Learned estimates of DFT results for real and hypothetical materials (not first-principles results):

2L-HfSe3 was studied in ML-r2SCAN+rVV10 (remark: this method failed a lab check), where its work of adhesion (Wad) equals 0.34 J/m^2.
2L-ThS3 was studied in ML-r2SCAN+rVV10 (remark: this method failed a lab check), where its work of adhesion (Wad) equals 0.28 J/m^2.
Within ML-r2SCAN+rVV10, 2L-BaSbSe2F (remark: this method failed a lab check) is found to have a work of adhesion (Wad) of 0.33 J/m^2.
Within ML-r2SCAN+rVV10, 2L-YHfPd (remark: this method failed a lab check) is found to have a work of adhesion (Wad) of 0.39 J/m^2.
Within ML-r2SCAN+rVV10, 2L-ZrBr (remark: this method failed a lab check) is found to have a work of adhesion (Wad) of 0.28 J/m^2.
Within ML-r2SCAN+rVV10, bilayer ZnSb2O4 (remark: this method failed a lab check) is found to have a work of adhesion (Wad) of 0.39 J/m^2.
bilayer BiO2Cl2 was studied in ML-r2SCAN+rVV10 (remark: this method failed a lab check), where its work of adhesion (Wad) equals 0.24 J/m^2.
Within ML-r2SCAN+rVV10, 2L-CdPb2O2I2 (remark: this method failed a lab check) is found to have a work of adhesion (Wad) of 0.26 J/m^2.
Within ML-r2SCAN+rVV10, 2L-BiS3 (remark: this method failed a lab check) is found to have a work of adhesion (Wad) of 0.31 J/m^2.
2L-ZnGa2S4 (SG 186) was studied in ML-r2SCAN+rVV10 (remark: this method failed a lab check), where its work of adhesion (Wad) equals 0.38 J/m^2.
Within ML-r2SCAN+rVV10, bilayer In2Te5 (group 15) (remark: this method failed a lab check) is found to have a work of adhesion (Wad) of 0.28 J/m^2.
bilayer SnPO3F was studied in ML-r2SCAN+rVV10 (remark: this method failed a lab check), where its work of adhesion (Wad) equals 0.31 J/m^2.
Within ML-r2SCAN+rVV10, 2L-Al2Se5 (remark: this method failed a lab check) is found to have a work of adhesion (Wad) of 0.27 J/m^2.
2L-Ru5P2S4 was studied in ML-r2SCAN+rVV10 (remark: this method failed a lab check), where its work of adhesion (Wad) equals 0.46 J/m^2.
2L-AlGeHf was studied in ML-r2SCAN+rVV10 (remark: this method failed a lab check), where its work of adhesion (Wad) equals 0.40 J/m^2.
2L-MgS2 was studied in ML-r2SCAN+rVV10 (remark: this method failed a lab check), where its work of adhesion (Wad) equals 0.31 J/m^2.